Estimates for ideal, clean interfaces

Compound	Theory	Remark	Ideal work of separation [J m⁻²]
V(110) on Si-terminated CoSi(111)	surrogate r2SCAN+rVV10	this method has passed no lab check, and failed one on pairs that react	4.9